Estimated by a model fitted to DFT

At the ML-estimated r²SCAN+rVV10 level, cubic Ni3Ge(100) grown on orthorhombic iridium monosilicide (011) shows a work of interfacial separation of 4.3 J m-2.
According to ML-estimated r²SCAN+rVV10, cubic lanthanum tristannide (100) grown on monoclinic Pt3Si(110) has a work of interfacial separation of 2.8 J m-2.
According to ML-estimated r²SCAN+rVV10, tetragonal Zr3GeO8(001) grown on rhombohedral indium fluoride (10-14) has a work of interfacial separation of 1.8 J m-2.
According to ML-estimated r²SCAN+rVV10, Pnma GaO2H(100) on R-3m Ba3Nb2O8(01-12) has a work of interfacial separation of 0.7 J m-2.
According to ML-estimated r²SCAN+rVV10, cubic calcium(111) grown on trigonal magnesium chloride (0001) (remark: this method failed a lab check: work of separation) has a work of interfacial separation of 0.2 J m-2.
According to ML-estimated r²SCAN+rVV10, cubic scandium monosulfide (100) grown on monoclinic bismuth disulfide (110) (remark: this method failed a lab check: work of separation) has a work of interfacial separation of 1 J m-2.
At the ML-estimated r²SCAN+rVV10 level, tetragonal zinc antimonate (100) grown on tetragonal Rb2HgO2(001) shows a work of interfacial separation of 0.4 J m-2.
At the ML-estimated r²SCAN+rVV10 level, Fm-3m ScSb(100) on P42/mnm V8N(110) shows a work of interfacial separation of 2.9 J m-2.
According to ML-estimated r²SCAN+rVV10, cubic TiIr3(110) grown on trigonal Ni2In3(0001) has a work of interfacial separation of 3.9 J m-2.
According to ML-estimated r²SCAN+rVV10, cubic HfRu(100) grown on hexagonal copper(II) sulfide (0001) has a work of interfacial separation of 4.7 J m-2.
According to ML-estimated r²SCAN+rVV10, cubic cobalt(111) grown on cubic FeNi3(111) has a work of interfacial separation of 5.2 J m-2.
According to ML-estimated r²SCAN+rVV10, R-3m RbSmO2(10-14) on Fm-3m KCl(110) has a work of interfacial separation of 0.4 J m-2.
At the ML-estimated r²SCAN+rVV10 level, orthorhombic platinum silicide (101) grown on monoclinic zirconium tritelluride (001) shows a work of interfacial separation of 0.9 J m-2.
At the ML-estimated r²SCAN+rVV10 level, a film of yttrium(0001) on zircon-type yttrium phosphate (100) (remark: this method failed a lab check: a work of adhesion's change between two substrates) shows a work of separation (WoS) of 1.3 J m-2.
According to ML-estimated r²SCAN+rVV10, a film of palladium(001) on TiAl-terminated antiperovskite-type Ti3AlC(111) (remark: this method has passed no lab check, and failed one on pairs that react) has a work of separation (WoS) of 5.2 J m-2.
At the ML-estimated r²SCAN+rVV10 level, hexagonal tungsten carbide (10-10) grown on hexagonal Pt2B(0001) shows a work of interfacial separation of 3.9 J m-2.
At the ML-estimated r²SCAN+rVV10 level, cubic sodium telluride (110) grown on tetragonal silver orthosilicate (111) shows a work of interfacial separation of 1.1 J m-2.
According to ML-estimated r²SCAN+rVV10, P4/mmm CoPt(001) on Cmcm ScGe(111) has a work of interfacial separation of 3.8 J m-2.
At the ML-estimated r²SCAN+rVV10 level, tetragonal Mo3B2(201) grown on cubic sodium(110) shows a work of interfacial separation of 1.6 J m-2.
According to ML-estimated r²SCAN+rVV10, cubic thallium bromide (110) grown on tetragonal InGaP2(112) [zincblende (110)] has a work of interfacial separation of 0.6 J m-2.
According to ML-estimated r²SCAN+rVV10, Au(111) on ZrO2(−111) (baddeleyite structure) (remark: this method failed a lab check: a work of adhesion's change between two substrates) has a work of separation (WoS) of 0.8 J m-2.
According to ML-estimated r²SCAN+rVV10, hexagonal yttrium indium oxide (10-10) grown on orthorhombic calcium chloride (100) has a work of interfacial separation of 0.7 J m-2.
According to ML-estimated r²SCAN+rVV10, cubic lead(100) grown on tetragonal Nb3B2(111) has a work of interfacial separation of 2.3 J m-2.
At the ML-estimated r²SCAN+rVV10 level, orthorhombic nickel germanide (001) grown on tetragonal zinc cyanamide (100) (remark: this method failed a lab check: work of separation) shows a work of interfacial separation of 0.5 J m-2.
At the ML-estimated r²SCAN+rVV10 level, tetragonal pentatungsten trisilicide (110) grown on orthorhombic copper germanium telluride (121) shows a work of interfacial separation of 2.4 J m-2.
According to ML-estimated r²SCAN+rVV10, P4132 Nb3Al2C(100) on P4/nmm InBi(001) has a work of interfacial separation of 1.8 J m-2.
According to ML-estimated r²SCAN+rVV10, rhombohedral RbSmS2(0001) grown on hexagonal molybdenum ditelluride (0001) has a work of interfacial separation of 0.2 J m-2.
At the ML-estimated r²SCAN+rVV10 level, cubic LaRu2(110) grown on orthorhombic sodium magnesium fluoride (001) (remark: this method failed a lab check: work of separation) shows a work of interfacial separation of 0.9 J m-2.
According to ML-estimated r²SCAN+rVV10, cubic Pd13Te3(111) grown on hexagonal titanium diboride (0001) has a work of interfacial separation of 4.8 J m-2.
According to ML-estimated r²SCAN+rVV10, Ce(111) on TaN(110) (rock salt structure) (remark: this method has passed no lab check, and failed one on pairs that react) has a work of separation (WoS) of 3.9 J m-2.
At the ML-estimated r²SCAN+rVV10 level, Pnma SrNbO3(010) on I4/mmm Gd2BiO2(001) shows a work of interfacial separation of 2.4 J m-2.
According to ML-estimated r²SCAN+rVV10, cubic YbHg(110) grown on hexagonal ruthenium(10-10) has a work of interfacial separation of 3.2 J m-2.